These calculated values have been blurred a little, so none is exact

With approximate HSE06, we obtain for F on O's site next to Sn on Hf's site in monoclinic HfO2 a binding energy associated with F_O(+1) + Sn_Hf(0) → F_O–Sn_Hf(+1) of 0.18 eV.